melt-quenched amorphous As₁₆Ge₂₆Se₅₈ | ML-r²SCAN+rVV10 (remark: a learned potential made the glass) | formation energy: -0.1 eV per atom
rhombohedral TlYTe₂ in R-3m, rhombohedral, point defect V_Te×, Te-rich chemical potentials | ML-r²SCAN+rVV10 | energy of formation: 3.9 eV